- NiAs-type RhTe(10-11) deposited on rhombohedral NiS(11-20): ML-r2SCAN+rVV10 (remark: this method failed a lab check) work of separation 1.21 J/m²
- (0001) Er4I2O9 surface (P-3c1, #165): ML-r2SCAN (remark: 4f levels left out) ionization potential (IP) 4.67 eV
- (010) AgMgAlTe3 surface (Cm, #8): ML-RPBE DFT (RPBE) adsorption energy for N* 1.44 eV
- C8H18N2S (P-1, #2): ML-r2SCAN heat of formation -0.15 eV atom⁻¹
- Mn2ZnGeSe2S2 (Pmn2_1, #31): ML-r2SCAN (remark: without LO-TO splitting) ω_max(Γ) 311 cm^-1
- CaYZn4 (Imm2): ML-r2SCAN incompressibility 61 GPa
- monolayer WS2 on VTe2: ML-r2SCAN+rVV10 unrelaxed W_sep 0.29 J/m²
- amorphous Ta63P24Si8B5 oxide: ML-r2SCAN+rVV10 (remark: a learned potential made the glass) energy of formation -2.83 eV atom⁻¹